| Formula | Symmetry | Case | Method | Result |
|---|---|---|---|---|
| CoRb6O4 | P6_3mc | - | ML-HSE | estimated bandgap 2.09 eV |
| CoPb2TeO6 | P4mm | neutral V_{O} center, O-rich | ML-r2SCAN+U | ΔE_f 2.41 eV |